Provenance: each value below was estimated by a machine-learned model emulating the named method, and none was calculated or measured. Some random noise has been added.

For an interface between PdGe and Si(111) containing the As-on-Si substitution (remark: an idealized interface), we find the ML-predicted r2SCAN dopant segregation energy to be -0.52 eV.
Estimated bulk-to-interface segregation energy for an extra Sc atom between lattice sites at the SiGe(001) face beneath a layer of Pd2Ge (Fe2P type) (remark: an idealized interface) (ML-predicted r2SCAN): -2.9 eV.
Estimated segregation energy (minimum dopant energy over interface sites minus its energy within the semiconductor) for Os on Si(110) with a single Ni interstitial at the interface (remark: an idealized interface) (ML-predicted r2SCAN): about -1.4 eV.
Going by ML-predicted r2SCAN, the segregation energy (negative when the best interface site is more stable than a site inside the semiconductor) for one Sb atom in place of a host Ge atom at the PdCu (relaxed from COD 9008813)/Ge(001) interface (remark: an idealized interface) should be about -0.8 eV.
According to ML-predicted r2SCAN, the interfacial dopant segregation energy for the Al-on-Si substitution placed at the TiAl3-on-Si(001) interface (remark: an idealized interface) equals -1.58 eV.
Modelling TiNi3 on Si(111) with a single Se atom replacing Si at the interface (remark: an idealized interface) with ML-predicted r2SCAN, one finds that the best-site segregation energy is -2.0 eV.
For Mg(0001) on fluorite-type CaF2(111) with 10.5 F atoms per square nanometre trapped beneath the film (remark: this method failed a lab check: a work of adhesion's change between two substrates), the relaxed separation energy per unit area at the ML-predicted r2SCAN+rVV10 level of theory is about 0.48 J/m2.
The ML-predicted HSE06 functional places the binding energy for a pair of adjacent defects in SiGe (F-43m) comprising an extra Fe atom between lattice sites and Br occupying one Si site (remark: all defects neutral) at 1.6 eV.
In the case of germanium containing N at an interstitial site attached to the dopant-decorated vacancy Sn2V, the capture energy (drop in energy on adding one neutral interstitial to the neutral cluster) from ML-predicted HSE06 is about 3.30 eV.
For Cr on SiGe(110) with substitutional P on the Si site at the interface (remark: an idealized interface), ML-predicted r2SCAN gives the segregation energy (best interface site versus semiconductor bulk, negative values favour pile-up) as -1.07 eV.
The relaxed adhesion energy (work per area to split the interface, minimized over which surface keeps the impurity) that ML-predicted r2SCAN+rVV10 assigns to a film of In(101) on HfC(110) (rock salt structure) with Al at 13.2 atoms per nm² at the interface (remark: this method has passed no lab check, and failed one on pairs that react) is about 1.5 J/m2.
The segregation energy per atom (most stable interface position minus a position inside the semiconductor) that ML-predicted r2SCAN assigns to a single C interstitial in the interfacial region of IrSn/Ge(001) (remark: an idealized interface) is -2.41 eV.
Based on ML-predicted r2SCAN, the interface segregation energy for the Si-on-Ge substitution at the junction of W and Ge(110) (remark: an idealized interface) is estimated at about -0.1 eV.
ML-predicted r2SCAN predicts the bulk-to-interface segregation energy for one H atom in an interstitial position at the boundary between Si(110) and a film of Re (remark: an idealized interface) to be -1.1 eV.
